{"compound": "lanthanum aluminum nitride LaAlN2", "space_group": "Pna21", "method": "ML-GGA-PBEsol", "bulk modulus [GPa]": 129}
{"compound": "yttrium strontium cobalt silicide Y2SrCo3Si4", "space_group": "C222", "method": "ML-r²SCAN", "bulk modulus [GPa]": 96}
{"compound": "Te4Mg3Co", "space_group": "P4/mmm", "method": "ML-r²SCAN", "bulk modulus [GPa]": 50.6}
{"compound": "Ca4Ir2N4NiPd", "space_group": "P-6m2", "method": "ML-r²SCAN", "bulk modulus [GPa]": 118}
{"compound": "FeZr6In3 intermetallic", "space_group": "P21/m", "method": "ML-r²SCAN", "bulk modulus [GPa]": 96}
{"compound": "La4CTe2S", "space_group": "P2/m", "method": "ML-r²SCAN", "bulk modulus [GPa]": 69}
{"compound": "calcium niobium arsenide CaNb2As2", "space_group": "I4/mmm", "method": "ML-r²SCAN", "bulk modulus [GPa]": 92}
{"compound": "LaFe3Ga9", "space_group": "C2/m", "method": "ML-r²SCAN", "bulk modulus [GPa]": 94}